# Learned estimates of DFT results for real and hypothetical materials (not simulated directly)

AgC2O2 (space group P2_1/c), (001) surface, from the bulk band edges by ML-DFT-HSE06 => ionization potential 6.45 eV
C4H7I2NS2 (space group Cc) by ML-r2SCAN+rVV10 => average electron effective mass 4.3 m_e
LaCeS2F2 (space group P4mm) by ML-DFT-r2SCAN => average electron effective mass 0.57 m_e
Sr2Al3In3Hg4O15 (space group Pc) by ML-DFT-r2SCAN => hole effective mass 4.1 m_e
Ga6PIO14F2 (space group P1) by ML-optB86b-vdW => estimated electronic band gap 1.42 eV
monolayer MoSSe (S side down) on Tl(10-10) by ML-r2SCAN+rVV10 => Wad (unrelaxed) 0.47 J m-2
P0.05Te0.19Se0.76 glass by ML-r2SCAN+rVV10 (remark: a learned potential made the glass) => ρ 4.50 g/cm³
RbBaF3 (rubidium barium fluoride) (space group R3c) by ML-DFT-r2SCAN => estimated electronic band gap 6.43 eV
H in Pt at 650 K by ML-DFT-r2SCAN => Gibbs energy of GB segregation -0.13 eV
Ba2CeMoO6 (barium cerium molybdenum oxide) (space group Fm-3m) by ML-DFT-HSE06 => estimated electronic band gap 0.85 eV
ZnCoF5 (zinc cobalt fluoride) (space group P-1), absolute temperature 300 K by ML-r2SCAN+U => isotopically pure lattice thermal conductivity 2.69 W/(m·K)
Zr6MnSb2 (zirconium manganese antimonide) (space group P-62m) by ML-DFT-r2SCAN => bulk elastic modulus 108 GPa
LaFe4Si2 (lanthanum iron silicide) (space group Cmmm) by ML-DFT-r2SCAN => bulk elastic modulus 113 GPa
RbNbO3 (rubidium niobate) (space group Amm2), (100) surface by an ML model of the study of adsorption in HSE06+D4 (starting from r2SCAN's structures) => E_ads of OH (HSE06+D4) 1.64 eV
ordered CaMg0.5Zn0.5C2N4 (space group Pban) by ML-r2SCANh => formation energy per atom -0.69 eV/atom
B solute in W at 850 K by ML-DFT-r2SCAN => Gibbs energy of GB segregation -3.39 eV
LiC6H2O4N2·2H2O (space group P-1) by ML-r2SCAN+rVV10 => bulk elastic modulus 25.8 GPa
amorphous Zn52Sn24Ga24 oxide by ML-DFT-r2SCAN (remark: a learned potential made the glass) => static dielectric constant 13.5
MgZr2O5 (space group Cmcm) by ML-DFT-r2SCAN => isotropic average of the lattice thermal conductivity tensor at 300 K without isotopic disorder (phonon Boltzmann equation, r2SCAN meta-GGA) 9.1 W/(m·K)
Si0.47B0.41Hf0.12O1.795 glass by ML-r2SCAN+rVV10 (remark: a learned potential made the glass) => elastic modulus 50.1 GPa
C8H8N4I2S (space group Cc) by ML-r2SCAN+rVV10 => average electron effective mass 5.9 m_e
monolayer SnSe2 on Cu(100) by ML-r2SCAN+rVV10 with HSE06 band edges (remark: this method failed a lab check) => n-SBH 0.14 eV
WMoTe4 (space group Pnma), (101) surface by ML-DFT-PBEsol => surface formation energy 0.33 J m-2
As0.27Sb0.15Te0.28Se0.3 glass by an ML model of a learned potential => ρ 5.09 g/cm³